These calculated values have been blurred a little, so none is exact

approximate HSE06 run on HfZrO4 (Pc), nearest-neighbour pair of one La atom in place of a host Hf atom and Sr on the Hf sublattice, an ordered alloy (remark: the host may rearrange around La_Hf–Sr_Hf(+2); the host may rearrange around La_Hf–Sr_Hf(+1)) finished: location of ε(+2/+1) above the valence band edge = 0.69 eV
approximate HSE06 run on monoclinic HfO2, Mg_Hf-Sc_Hf pair finished: 0/-1 ionization level above the VBM = 0.6 eV
approximate HSE06 run on α-Al2O3, complex of carbon at an oxygen site and a hydrogen interstitial (remark: the host may rearrange around C_O–H_i(-3)) finished: -1/-3 thermodynamic level (from VBM) = 7.88 eV